Within ML-HSE06 with spin–orbit coupling, AlP/Ga$_{0.25}$Al$_{0.75}$P, pseudomorphic on Al$_{0.9375}$Ga$_{0.0625}$P(001) (remark: this method failed a lab check) is found to have a valence band offset ΔE$_v$ (positive if lower in Al$_{0.75}$Ga$_{0.25}$P) of -0.16 eV. amorphous SiO2/HfO2 with an oxide layer of 75% Mg and 25% Zr was studied in ML-DFT-r2SCAN (remark: a learned potential made the glass; this method failed a lab check; the HfO2 is largely crystalline), where its ΔV$_{th}$ equals -0.279 V. Within ML-r²SCAN+U, SrVP$_2$O$_8$ (P2$_1$/m, monoclinic) is found to have an effective mass of electrons of 10.2 m_e. Within ML-DFT-HSE06, Ga$_8$Se (C2/m, monoclinic) is found to have a predicted electronic band gap of 0.00 eV. Within ML-DFT-r2SCAN, Ba$_4$N$_2$Te (Cmcm, orthorhombic) (at T = 300 K) is found to have a phonon thermal conductivity of the isotopically pure crystal of 0.89 W/(m K). Within ML-DFT-r2SCAN, Zr$_5$Al$_{10}$Sb$_6$Ru$_3$ (P6$_3$/mmc, hexagonal) is found to have a formation enthalpy of -0.53 eV per atom. TeF$_2$ (Pnma, orthorhombic) was studied in ML-HSE06+D3, where its predicted electronic band gap equals 1.85 eV. Within ML-r²SCAN, quasi-harmonic to first order, LaN2 (Immm) is found to have an α$_V$/3 at 300 K (r2SCAN) of 11.4 10⁻⁶/K.